{"compound": "Pm-3m YB6(111) on Pmc21 ScAlN2(010) [wurtzite (10-10)]", "method": "ML-r²SCAN+rVV10 with HSE06 band edges", "remark": "this method failed a lab check", "Schottky barrier height for electrons [eV]": 1.60}
{"compound": "GaAlCu6O9", "space_group": "P2_1", "method": "ML-r²SCAN+U", "estimated bandgap [eV]": 1.37}